Surrogate-model predictions

surrogate r2SCAN+rVV10 gives I4/mmm MoSi2(101) on R-3m CuRhO2(01-12) (remark: this method failed a lab check: work of separation) a work of separation W_sep of 2.6 J/m². surrogate r2SCAN+rVV10 predicts that Im-3m K(100) on Fm-3m Au(100) has a work of separation W_sep of 1.4 J/m². surrogate r2SCAN+rVV10 predicts that a film of boron nitride (0001) [P63/mmc] on lanthanum niobate (110) [C2/c] has a work of separation W_sep of 0.4 J/m². surrogate r2SCAN+rVV10 gives P4132 Mo3Al2C(100) on I4/mmm Sr4P2O(001) (remark: this method failed a lab check: work of separation) a work of separation W_sep of 2 J/m². surrogate r2SCAN+rVV10 gives a film of vanadium nitride (100) [Fm-3m] on niobium nitride (100) [Fm-3m] a work of separation W_sep of 1.5 J/m². surrogate r2SCAN+rVV10 predicts that a film of NbRh3(100) [Pm-3m] on dimolybdenum nitride (101) [I41/amd] has a work of separation W_sep of 4.9 J/m². surrogate r2SCAN+rVV10 gives Fm-3m SrF2(111) on Fm-3m TbN(100) a work of separation W_sep of 0.6 J/m². surrogate r2SCAN+rVV10 gives a film of dimolybdenum nitride (001) [I41/amd] on cuprous chromite (1-102) [R-3m] (remark: this method failed a lab check: work of separation) a work of separation W_sep of 2.4 J/m².